ML-r2SCAN meta-GGA gives Pd2YbO6 (P-31m, no. 162) a cohesive energy Ec including the spin-orbit interaction of 4.32 eV per atom.